Surrogate-model predictions for possibly hypothetical materials (not calculations):

ZnRh$_2$Ge (No. 119) | ML-r²SCAN | elastic constant (C66): 97.8 GPa